Learned estimates of DFT results for known or invented materials (not calculations)

1. CuAl2 on N-terminated diamond(110): ML-r²SCAN with HSE06 band edges (remark: this method failed a lab check) n-type SBH 2.46 eV